Machine-learning estimates, not calculations

{"compound": "c-In₂O₃", "system": "Cr–O complex (Crᵢ–Oᵢ)", "method": "estimated HSE06", "remark": "shallow levels aren't counted", "(3+/+) CTL above the VBM [eV]": 1.09}
{"compound": "polar orthorhombic HfO₂", "space_group": "Pca2₁, No. 29", "system": "In–Y complex (In(Hf)–Y(Hf))", "method": "surrogate HSE06", "remark": "shallow levels aren't counted", "(0/2-) CTL above the VBM [eV]": 1.06}
{"compound": "monoclinic ZrO₂", "system": "Mg–Y complex (Mg(Zr)–Y(Zr))", "method": "surrogate HSE06", "remark": "shallow levels aren't counted", "(-/3-) CTL above the VBM [eV]": 1.7}
{"compound": "wurtzite GaN", "space_group": "P6₃mc, No. 186", "system": "Ag–Be complex (Ag(Ga)–Beᵢ)", "method": "surrogate HSE06", "remark": "shallow levels aren't counted", "(+/0) CTL above the VBM [eV]": 0.63}
{"compound": "β-Ga2O3", "space_group": "C2/m", "system": "interstitial Li next to interstitial vanadium (V, which isn't a vacancy)", "method": "ML-HSE06", "remark": "shallow levels aren't counted", "(2+/+) CTL above the VBM [eV]": 3.58}
{"compound": "low quartz (SiO₂)", "system": "C–vacancy complex (C(O)–V(Si))", "method": "ML-HSE06", "remark": "shallow levels aren't counted", "(0/-) CTL above the VBM [eV]": 4.58}
{"compound": "antiferrodistortive SrTiO₃", "system": "B–Cd complex (B(Ti)–Cd(Ti))", "method": "ML-predicted HSE06", "remark": "shallow levels aren't counted", "(-/3-) CTL above the VBM [eV]": 1.03}
{"compound": "4H-SiC", "space_group": "P6₃mc, No. 186", "system": "Lu–Mg complex (Lu(C)–Mg(Si))", "method": "ML-estimated HSE06", "remark": "shallow levels aren't counted", "(-/2-) CTL above the VBM [eV]": 2.72}
{"compound": "HfZrO4", "space_group": "Pc", "system": "As on Zr's site next to interstitial O, an ordered alloy", "method": "ML-HSE06", "remark": "shallow levels aren't counted", "(-/3-) CTL above the VBM [eV]": 3.65}
{"compound": "HfSiO4", "space_group": "I41/amd", "system": "Sb on Hf's site next to Ti on Hf's site", "method": "surrogate HSE06", "remark": "shallow levels aren't counted", "(3-/4-) CTL above the VBM [eV]": 7.1}
{"compound": "cubic InP", "space_group": "F4̄3m, No. 216", "system": "B–vacancy complex (B(In)–V(In))", "method": "estimated HSE06", "remark": "shallow levels aren't counted", "(2-/3-) CTL above the VBM [eV]": 1.06}
{"compound": "wurtzite AlN", "space_group": "P6₃mc, No. 186", "system": "Re–Si complex (Re(Al)–Si(Al))", "method": "ML-predicted HSE06", "remark": "shallow levels aren't counted", "(3+/2+) CTL above the VBM [eV]": 1.6}